Compound; Symmetry; Functional; Hole effective mass mh* [m₀]
rhombohedral Ca3 I8 Mn1; R-3m, rhombohedral; ML-r2SCAN+U+rVV10; 1.39
monoclinic F1 Li1 O9 W3; Cc, monoclinic; ML-DFT-r2SCAN; 3.3
CaNa2GeF8; P2/m; ML-DFT-r2SCAN; 11.7
monoclinic Ag1 Cl6 Os1 Tl1; C2, monoclinic; ML-r2SCAN+rVV10; 3.6